Surrogate-model predictions

formula & symmetry & case & functional & result \\
\hline
bulk 2H-MoS2 & - & Re_Mo-Cl_i complex & ML-estimated HSE06 & energy released by the reaction Re_Mo(+1) + Cl_i(+1) → Re_Mo–Cl_i(+2) -0.25 eV \\
wurtzite ZnO & - & Ge_Zn-Be_i complex & surrogate HSE06 & binding energy (positive if they attract) (between neutral defects) 0.71 eV \\
cubic diamond (C) & - & complex of Ga on the C sublattice and Mg on the C sublattice at nearest-neighbour separation & estimated HSE06 & stabilization energy of the pair in Ga_C(+1) + Mg_C(+1) → Ga_C–Mg_C(+2) 4.7 eV \\
diamond cubic Si & Fd-3m & F_Si-Fe_i complex & estimated HSE06 & binding energy (attraction positive) for F_Si(-1) + Fe_i(0) → F_Si–Fe_i(-1) 1.6 eV \\
monoclinic ZrO2 & - & 1NN complex of substitutional W on the Zr site with a single Be atom replacing Zr & ML-HSE06 & binding energy of the pair in charge state +3 0.19 eV \\
bixbyite In2O3 & Ia-3 & Ca on In's site next to Lu on In's site & ML-estimated HSE06 & binding energy (positive if they attract) (Fermi level at the conduction band's bottom) 0.02 eV \\
cubic InP & F-43m & Ga_In-Se_P pair & ML-predicted HSE06 & charge-neutral pair binding energy -0.01 eV \\
tetragonal SnO & - & Be_i-Cu_i complex & ML-predicted HSE06 & neutral complex dissociation energy -0.13 eV \\
Si2N2O & Cmc21 & substitutional Cu on the Si sublattice beside substitutional C on the N sublattice & ML-HSE06 & energy released by the reaction C_N(0) + Cu_Si(-2) → C_N–Cu_Si(-2) 0.56 eV \\
rhombohedral LaAlO3 & - & Hf_Al-Ta_Al complex & ML-predicted HSE06 & binding energy when E_F lies at the valence band's top -0.15 eV \\
zinc-blende GaAs & - & Ti on Ga's site next to interstitial H & estimated HSE06 & fixed-charge binding energy (q = -1) 0.45 eV \\
rutile SnO2 & - & Mg_Sn substitutional defect as a nearest neighbour of substitutional N on the O site & ML-HSE06 & binding energy of the +2 complex 3.76 eV \\
zinc-blende BAs & - & Y_B-Na_i complex & ML-estimated HSE06 & binding energy of the complex formed via Y_B(0) + Na_i(+1) → Y_B–Na_i(+1) 0.38 eV \\
polar orthorhombic HfO2 & - & F on the O site next to a Be_i interstitial & ML-predicted HSE06 & energy lowering upon pairing, F_O(+1) + Be_i(-2) → F_O–Be_i(-1) 0.85 eV \\
wurtzite AlN & P63mc & nearest-neighbour pair of substitutional Mn on the Al site and Ti on the Al sublattice & ML-HSE06 & binding energy of the pair in charge state -1 0.3 eV \\
zinc-blende AlAs & F-43m & C_As-Cl_i complex & surrogate HSE06 & binding energy associated with C_As(-1) + Cl_i(-1) → C_As–Cl_i(-2) -0.09 eV \\